Estimated by a model fitted to DFT

* TiO2 (P42/mnm), Zn migration by the interstitial mechanism, rutile, charge 0: estimated r2SCAN migration barrier 0.63 eV
* 4H-SiC, Si-vacancy-assisted migration of Si-site Y, q = -1: ML-predicted r2SCAN migration barrier 4.26 eV